Task: estimate the ML-r2SCANh result for hexagonal beryllium yttrium arsenide (Be$_3$YAs$_3$) in P6$_3$/mmc, #194.
Answer: predicted VBM–CBM gap 0.63 eV

Q: What does ML-r2SCAN+U give for a neutral O vacancy in SnPO2 in C2/m (O-rich)?
A: The formation energy is 4.31 eV.

Q: What does ML-GW (G0W0@HSE06) give for orthorhombic BeGa$_2$GeN$_4$ in C222$_1$, #20?
A: The predicted VBM–CBM gap is 4.53 eV.

Task: estimate the ML-r2SCAN result for rhombohedral Pb$_4$N$_2$Br in R$\bar{3}$m, #166.
Answer: E$_{form}$ -0.06 eV per atom

Q: What does ML-r2SCAN+rVV10 give for C2/m Sc2Si2O7(010) on P6/mmm LaGa2(10-11) (remark: this method failed a lab check)?
A: The work of interfacial separation is 1.42 J/m².

Task: estimate the ML-r2SCAN+U and HSE06 result for rhombohedral LaMo$_3$(SrO$_3$)$_4$ in R32, #155.
Answer: high-frequency relative permittivity 5.00

Q: What does an ML model of the study of adsorption in HSE06 (starting from r2SCAN's structures) give for the (010) surface of CdSiSbAs in Cc?
A: The E$_{ads}$(O) from HSE06 is 0.02 eV.

Task: estimate the ML-r2SCAN result for MnCu7 in I4/mmm.
Answer: plasma frequency 5.99 eV

Task: estimate the ML-r2SCAN result for tetragonal Mg-Cu-Hg-Ir compound Mg$_2$Cu$_4$HgIr in P4/nmm, #129.
Answer: predicted VBM–CBM gap 0.00 eV

Task: estimate the ML-r2SCAN+rVV10 result for hexagonal nickel indium antimonide (Ni$_2$InSb$_3$) in P$\bar{6}$m2, #187.
Answer: shear elastic modulus 36.4 GPa

Q: What does ML-HSE06 give for N replacing Se in tetragonal AgIn$_2$PSe$_2$ in I$\bar{4}$m2, #119 (remark: further charges may be stable)?
A: The acceptor ionization energy (0/1-) is 0.44 eV.

Q: What does ML-r2SCAN with hybrid band edges give for 1L-MoS$_2$ with an amorphous Sm$_2$O$_3$ overlayer (remark: a learned potential made the glass; this method failed a lab check; 4f levels left out)?
A: The conduction band offset (barrier for electrons) is 3.20 eV.